Task: estimate the ML-r2SCAN with HSE06 band edges result for a Bi vacancy defect (VBi) in triclinic BiAs₃O₆ (P1̄) (remark: further charges may be stable).
Answer: charge-state transition level (0/1+) referenced to the VBM 1.02 eV

Task: estimate the ML-HSE06 + SOC result for the Ga₀.₆₈₇₅In₀.₃₁₂₅As/Cd₀.₄₃₇₅Zn₀.₅₆₂₅S heterojunction (substrate: In₀.₄₃₇₅Ga₀.₅₆₂₅As(001)) (remark: this method failed a lab check).
Answer: conduction band offset of Zn₀.₅₆₂₅Cd₀.₄₃₇₅S with respect to In₀.₃₁₂₅Ga₀.₆₈₇₅As 0.31 eV